Estimated by a model fitted to DFT

{"formula": "rhombohedral Ti5Al2C3(0001)/hexagonal Ti(0001)", "xc": "estimated r²SCAN+rVV10", "ideal work of separation [J/m2]": 4.6}
{"formula": "hexagonal MnSb(10-11)/η′-Cu6Sn5(100)", "xc": "estimated r²SCAN+rVV10", "ideal work of separation [J/m2]": 1.67}
{"formula": "hexagonal ScB2(10-11)/WC-type MoP(0001)", "xc": "estimated r²SCAN+rVV10", "ideal work of separation [J/m2]": 4.36}
{"formula": "413 MAX phase AlTi4N3(0001)/monoclinic Pt6Si5(001)", "xc": "estimated r²SCAN+rVV10", "ideal work of separation [J/m2]": 4.76}
{"formula": "Pm-3m HfRu(110) on Pnma PbBr2(101)", "xc": "estimated r²SCAN+rVV10", "remark": "this method failed a lab check: work of separation", "ideal work of separation [J/m2]": 1.45}
{"formula": "rock-salt LiI(110)/TiO2(112) [I41/amd]", "xc": "estimated r²SCAN+rVV10", "ideal work of separation [J/m2]": 0.44}
{"formula": "film of Fe(110) on OsB2(210)", "xc": "estimated r²SCAN+rVV10", "remark": "this method has passed no lab check, and failed one on pairs that react", "ideal work of separation [J/m2]": 3.76}
{"formula": "tetragonal FePd(101)/tetragonal HfH2(101)", "xc": "estimated r²SCAN+rVV10", "ideal work of separation [J/m2]": 2.92}